Estimated by a model fitted to DFT

{"formula": "P-3m1 ZrTe2(0001) on Fm-3m Ir(100)", "xc": "ML-estimated r2SCAN+rVV10", "work of separation per unit area [J m⁻²]": 1.7}